crystal & symmetry & functional & estimated band gap [eV] \\
\hline
triclinic BaFeAs$_{2}$ & P1 & ML-HSE06+D3 & 0.15 \\
Ca(BH4)2 & Fddd & ML-HSE06 hybrid DFT & 6.23 \\
triclinic Ba$_{3}$CaB$_{8}$O$_{16}$ & P$\bar{1}$ & ML-HSE06 hybrid DFT & 6.74 \\
Ca5CdO6 & C2/m & ML-HSE06 hybrid DFT & 4.71 \\
BiCrS2 & R-3m & ML-HSE06 hybrid DFT & 0.00 \\
hexagonal Mn$_{3}$TiTe$_{6}$ & P6$_{3}$/mmc & ML-HSE06 hybrid DFT & 0.00 \\
orthorhombic AlGeF$_{5}$ & Immm & ML-HSE06 hybrid DFT & 5.31 \\
Ag8CuB7O16 & C2/m & ML-HSE06 hybrid DFT & 1.53 \\